Estimated by a model fitted to DFT

Pmmn Cu3Al(100) on Pnnm OsSb2(010) was studied in ML-r2SCAN+rVV10 (remark: this method failed a lab check: work of separation), where its ideal work of separation (W_sep) equals 1.8 J m⁻².

Within ML-r2SCAN+rVV10, LaYO3(001) [Pnma] on Cu2O(110) [Pn-3m] is found to have an ideal work of separation (W_sep) of 1.76 J m⁻².

Within ML-r2SCAN+rVV10, AlGaAs2(001) [P-4m2] [zincblende (100)] on AlP(100) [F-43m] is found to have an ideal work of separation (W_sep) of 1.73 J m⁻².

Within ML-r2SCAN+rVV10, V-terminated SrVO3(001) covered by CuPd(110) (remark: this method has passed no lab check, and failed one on pairs that react) is found to have a separation work of 1.47 J m⁻².

Within ML-r2SCAN+rVV10, MgPd(111) [Pm-3m] on Ho(0001) [P6_3/mmc] is found to have an ideal work of separation (W_sep) of 3.18 J m⁻².

NbN(100) [Fm-3m] on Ba2PdF6(100) [Cmce] was studied in ML-r2SCAN+rVV10 (remark: this method failed a lab check: work of separation), where its ideal work of separation (W_sep) equals 1.51 J m⁻².

Within ML-r2SCAN+rVV10, P21/m HfTe3(001) on P31c Ge3N4(10-10) (remark: this method failed a lab check: work of separation) is found to have an ideal work of separation (W_sep) of 0.94 J m⁻².

Within ML-r2SCAN+rVV10, LaS(100) [Fm-3m] on Li3Sb(100) [Fm-3m] (remark: this method failed a lab check: work of separation) is found to have an ideal work of separation (W_sep) of 0.93 J m⁻².

Mo2N(100) [I4_1/amd] on MgB2(10-11) [P6/mmm] was studied in ML-r2SCAN+rVV10, where its ideal work of separation (W_sep) equals 2.92 J m⁻².

Within ML-r2SCAN+rVV10, TaIrTe4(001) [Pmn2_1] on TiSi2(010) [Cmcm] is found to have an ideal work of separation (W_sep) of 1.18 J m⁻².

Within ML-r2SCAN+rVV10, Mo3Ge(100) [Pm-3n] on BaZrO3(100) [Pm-3m] (remark: this method failed a lab check: work of separation) is found to have an ideal work of separation (W_sep) of 1.74 J m⁻².

Within ML-r2SCAN+rVV10, AlPO4(10−12) covered by Zn(0001) (remark: this method failed a lab check: a work of adhesion's change between two substrates) is found to have a separation work of 0.28 J m⁻².